Estimates, from a fitted model

For each compound: ML-estimated bulk modulus K [GPa]; ML-estimated atomic volume Ω [Å^3]; ML-estimated enthalpy of formation [eV/atom]; ML-estimated maximum zone-centre phonon frequency [cm⁻¹]; ML-estimated modulus of rigidity [gigapascals]
Sn0.09TePb0.91 | 41.3 33.0 -0.36 38.7 23.6
I2F | 11.0 32.2 -0.62 370 6.2
Cu3Fe2Si6O18 (space group P6/mcc) | 105 11.79 -2.40 1105 47.6
Fe3P0.3S0.7 | 142 12.32 -0.25 460 50.0
Y2(SO4)(TeO3)2 (space group C2/c) | 62 13.91 -2.32 1044 30.9
GaC0.08N0.92 | 197 11.52 -0.65 802 113
Cu3N0.882Br0.098O0.05 | 111 13.78 0.14 657 39.9
HgS0.2O0.8 | 42.5 17.97 -0.52 611 15.2
GaSnH7 | 10.8 13.28 0.22 2116 9.5
Na2SrGeO4 | 69 14.10 -2.38 762 34.4
K2SBr6 | 16.4 30.6 -0.91 315 7.8
Mg3TlN (space group Pm-3m) | 73 16.60 -0.45 398 49.3
Be3Ni4Sn4 | 125 14.95 -0.24 425 56
Ba9Ge3W4O27 | 90 14.38 -2.78 915 45.0
Ca0.6Sr0.4Co1.92As2 | 62 17.29 -0.63 282 42.2
ordered GeTe0.8S0.2 | 37.0 26.1 -0.23 212 19.1
Zn0.8Fe0.2Se | 60 22.7 -0.76 244 25.3
Na4AgH8S2NO3 | 21.8 13.15 -0.89 2736 10.6
Ni0.08Co0.92As | 148 13.58 -0.31 316 76
zirconium monogermanide (space group Fm-3m) | 126 18.83 -0.92 255 73
Fe0.3Ni0.7Sb2 | 102 20.5 -0.17 256 51
Rb3NbOF6 | 27.1 18.49 -3.10 818 13.8
Cr(IN3)3 | 13.8 23.1 0.24 1826 8.2
Rb3Ti3Se11 | 20.8 28.3 -1.08 342 10.7